compound & symmetry & case & theory & remark & result \\
\hline
interface between Ba(110) and ThO$_2$(110) (fluorite type) & - & - & ML-r²SCAN+rVV10 & this method failed a lab check & ideal work of separation 1.0 J m⁻² \\
(1 0 0) MnC6O2N6H8 surface & C2/m & - & ML-r2SCAN & - & specific surface energy 0.1 J m⁻² \\
body-centered cubic molybdenum & - & dilute Nb impurity & ML-r2SCAN & - & solution energy relative to the elemental solute -0.5 eV \\
amorphous Fe90Al10 oxynitride with 51% N & - & - & ML-r²SCAN with HSE06's shift & a learned potential made the glass; this method failed a lab check & predicted band gap energy by the Tauc method 2.9 eV \\